Values estimated by a neural network for known or invented materials (not first-principles results):

Formula	Space group	Functional	Remark	Result
BaCaSnGeF12	Cc, #9	an ML model of an optimally tuned hybrid with spin-orbit coupling	-	estimated band gap 10.65 eV
Rb3Pb2CeS6	C2/m	ML-HSE06	-	estimated band gap 0.06 eV
PuZn7PRh6 (11-22)	P3m1, #156	ML-r²SCAN	-	surface energy 1.53 J/m2
SiO2/HfO2 (amorphous, oxide dipole layer with Tb/Ta = 75/25)	-	ML-r²SCAN	a learned potential made the glass; this method failed a lab check; the HfO2 is largely crystalline	threshold shift -0.288 V
Al–Ge–Zr–O glass (18.2 at.% Al, 9.8 at.% Ge, 8.4 at.% Zr and 63.6 at.% O)	-	ML-r2SCAN+rVV10	a learned potential made the glass	density 4.15 g/cm³
Mg4TbTi3N8	R-3m, #166	ML-r²SCAN	-	bulk modulus 195 GPa
C2/m PaOBr3(10-1) on Fm-3m LiF(100)	-	ML-r2SCAN+rVV10 with HSE06 band edges	-	valence offset (film less substrate) 2.17 eV
film of HgCdTe2(100) [P-4m2] [zincblende (110)] on Ag2SiO3(010) [P212121]	-	ML-r2SCAN+rVV10	this method failed a lab check	work of separation 0.97 J/m²
RaCaH4	P4/nmm, #129	ML-r²SCAN	-	static dielectric constant 11.9
SrGeSe2	Pc, #7	ML-r²SCAN	-	shear modulus 20.0 GPa
Cu16In7ZrO32	C2	ML-r2SCAN+U	without LO-TO splitting	highest zone-center phonon 671 cm-1
TbZnB5O10	P21/c, #14	ML-r²SCAN	4f levels left out	estimated band gap 5.90 eV